ML-r2SCAN+rVV10 predicts that AgCl2Se6 (P-1) has a formation energy from the elements of -0.17 eV/atom.

ML-r2SCAN+rVV10 gives P4/mmm CoPt(001) on P-4m2 InGaP2(100) [zincblende (110)] (remark: this method failed a lab check) a work of separation of 2.83 J/m^2.

ML-r2SCAN+rVV10 with HSE06 band edges gives Al on Mg's site in MgCd2Se2S (Cmc21) (remark: further charges may be stable) a (0/+1) CTL above the VBM of 2.44 eV.

ML-r2SCAN+rVV10 predicts that Al2BLaO6 (Pbca) has a G-modulus of 87 GPa.

ML-r2SCAN with HSE06 band edges predicts that a native Rb interstitial in rubidium aluminum indium telluride (RbAlInTe3) (C2/c) (growth conditions giving the lowest defect formation energy) (remark: further charges may be stable) has a formation energy for EF in the middle of the band gap of 1.39 eV.

ML-r2SCAN with HSE06 band edges predicts that W on Sb's site in TlBa4SbO8 (Cmmm) (remark: further charges may be stable) has a (0/+1) CTL above the VBM of 2.93 eV.

ML-r²SCAN predicts that lithium metahafnate (C2/c) has an optical dielectric constant calculated with r2SCAN of 3.71.

ML-r²SCAN predicts that La3In deposited on Si(111) has an interfacial energy of -0.83 J/m^2.

ML-r2SCAN+rVV10 predicts that a-Pb49Sb25S26 (remark: a learned potential made the glass) has a ΔEf of -0.21 eV/atom.

ML-r2SCAN with HSE06 band edges predicts that Ga at the La position in lanthanum scandium oxide (C2/c) (growth conditions giving the lowest defect formation energy) (remark: further charges may be stable) has a formation energy for EF in the middle of the band gap of 2.07 eV.

ML-r²SCAN predicts that a neutral Pb vacancy defect in nickel lead oxide (NiPb7O16) (P4/mmm) (Pb-rich) has a formation energy of 6.64 eV.

ML-RPBE gives the intermetallic HoInOs (101) surface (Pnma) an oxygen adsorption energy calculated with the RPBE functional of -1.50 eV.

ML-r2SCAN+U gives a (11-20) slab of gallium aluminum oxide (Ga9Al3O17) (R3m) an E_surf of 1.38 J/m^2.

ML-r2SCAN with hybrid band edges gives amorphous In0.8Nb0.2O1.7 on SiGe3 (remark: a learned potential made the glass; this method failed a lab check) a CBO (In0.8Nb0.2O1.7 relative to SiGe3) of -0.41 eV.

ML-r2SCAN+rVV10 with HSE06 band edges predicts that Mo(110) in contact with HfSiO4(100) (zircon type) has an n-SBH of 2.50 eV.

ML-r2SCAN+rVV10 predicts that a dilute Se solute in Sb (R-3m) has a ΔH_sol (elemental solute reference) of -0.07 eV.